Neither calculated nor measured, every value below is a machine-learned model's estimate of what the named method would find. Some random noise has been added.

Using ML-hybrid DFT (HSE06), we find that the defect-defect binding energy for a complex of Ni substituting for W and Sb occupying one Se site at nearest-neighbour separation in 1L-WSe₂ (remark: all defects neutral) is 1.15 eV.
ML-hybrid DFT (HSE06) binding energy of the complex for neutral pair from neutral constituents (positive = bound) for the Be-vacancy pair ($\mathrm{Be_{N}}$–$\mathrm{V_{N}}$) in orthorhombic N2 O1 Si2 (Cmc2$_1$): about 1.39 eV.
ML-hybrid DFT (HSE06) | a complex of an interstitial Pd atom and a substitutional Y impurity at the B site in boron nitride (BN) (F-43m, No. 216) | binding energy (positive if they attract) (between neutral defects) | 2.0 eV
In ML-hybrid DFT (HSE06), the pairing energy (> 0 is attractive) for neutral pair from neutral constituents associated with H at an interstitial site complexed with F at an interstitial site in magnesium oxide (MgO) is 5.65 eV.
[ML-hybrid DFT (HSE06)] The pair binding energy (energy of the isolated neutral defects minus that of the neutral pair) for one Pd atom adsorbed on the sheet and the Fe adatom on neighbouring sites in 1L-MoS₂ is about 1.7 eV.
Using ML-hybrid DFT (HSE06), we find that the association energy (> 0 is attractive) for neutral pair from neutral constituents for sodium incorporated on the tin sublattice paired with tungsten incorporated on the tin sublattice in rutile tin dioxide (P4_2/mnm, No. 136) is 3.3 eV.
The E_bind for neutral pair from neutral constituents (energy released on pairing) obtained with ML-hybrid DFT (HSE06) for Bi on O's site next to interstitial W in HfO2 (Pca21) is 3.4 eV.
With exchange and correlation described by ML-hybrid DFT (HSE06), the pair binding energy (neutral defects, energy released on pairing) for a sulfur–boron defect pair (S_i–B_Si) in zircon-type HfSiO4 is 2.79 eV.
The E<sub>b</sub> (energy released on pairing) for neutral pair from neutral constituents for interstitial N next to interstitial Nb in zinc-blende GaAs (F-43m), according to ML-hybrid DFT (HSE06), is about 2.8 eV.
With the ML-hybrid DFT (HSE06) functional, the complex binding energy (neutral pair from neutral constituents, positive = bound) for a complex of a Bi-on-Zn substitution and a Si-on-Zn substitution in wurtzite zinc(II) oxide (No. 186) works out to 0.9 eV.
For the hydrogen–beryllium complex (Hᵢ–Be(Zr)) in HfZrO₄ (No. 7, ordered alloy), ML-hybrid DFT (HSE06) gives the binding energy (positive if they attract) (between neutral defects) as 5.2 eV.
For substitutional nickel on the cerium site next to substitutional yttrium on the cerium site (Ni_Ce–Y_Ce) in fluorite CeO2, the binding energy of the complex for neutral pair from neutral constituents (positive if bound) expected from ML-hybrid DFT (HSE06) is 0.1 eV.
